* o-MAX ScMo2AlC2: ML-r2SCAN imaginary part of the interband dielectric function at 1.25 eV 25.2
* orthorhombic SbTi2Mn (space group Immm): ML-r2SCAN imaginary part of the interband dielectric function at 1.25 eV 28.6
* cubic HoPt4In (space group F-43m): ML-r2SCAN imaginary part of the interband dielectric function at 1.25 eV 25.5
* Mg2Zr5GeN2 (space group P4/mbm): ML-r2SCAN imaginary part of the interband dielectric function at 1.25 eV 24.1
* tetragonal NbTe2B2 (space group I4/mmm): ML-r2SCAN imaginary part of the interband dielectric function at 1.25 eV 8.8
* tetragonal SrBe2CBi (space group P4/mmm): ML-r2SCAN imaginary part of the interband dielectric function at 1.25 eV 4.20
* tetragonal Pt7BiSb2 (space group I4/mmm): ML-r2SCAN imaginary part of the interband dielectric function at 1.25 eV 39.3
* TiNi4Zn3 (space group P4/mmm): ML-r2SCAN imaginary part of the interband dielectric function at 1.25 eV 28.2
* orthorhombic Ca6CZn5 (space group Cmmm): ML-r2SCAN imaginary part of the interband dielectric function at 1.25 eV 11.2
* orthorhombic La2MgAg3 (space group Fmmm): ML-r2SCAN imaginary part of the interband dielectric function at 1.25 eV 28.5
* Sc5NbC5 (space group C2/m): ML-r2SCAN imaginary part of the interband dielectric function at 1.25 eV 18.5
* hexagonal NiPd2Pt (space group P63/mmc): ML-r2SCAN imaginary part of the interband dielectric function at 1.25 eV 36.4